Machine-learning estimates, not calculations

At the surrogate HSE06 level, the -3 state of As on the Zr site paired with a Zr vacancy in monoclinic ZrO2 shows a migration enthalpy of 3.48 eV.
According to estimated HSE06, the S interstitial, q = -2 in SnO2 (rutile) has a migration energy of 0.56 eV.